Estimated by a model fitted to DFT

We ran surrogate HSE on a Ba–Fe defect pair (Ba_Hf–Fe_Hf) in monoclinic HfO₂ and found that its binding energy (energy cost of separating the pair) for Fermi level at the host's own trapped hole's level is 0.39 eV.